Estimates, from a fitted model

Columns: ML-estimated Debye temperature [K]; ML-estimated Young's modulus [GPa]; ML-estimated formation enthalpy [eV/atom]
WRu2Ge2: 318 230 -0.21
Be3Fe2Si6O18: 686 170 -2.87
CeMnAl3: 374 140 -0.43
Zr3Ge2: 380 200 -0.92
Au0.24Pd0.76Se2: 202 56 -0.23
PtTi2: 341 200 -0.71
Sc2Ni0.5Al0.5: 350 90 -0.43
Pr5Co2O12: 375 140 -2.89